bilayer Au$_{2}$I$_{3}$O$_{10}$; ML-r²SCAN+rVV10 (remark: this method failed a lab check); W$_{sep}$: 0.686 J/m²
KCdCl3 (Pnma); ML-r²SCAN and r²SCAN+rVV10; ε(0): 7.2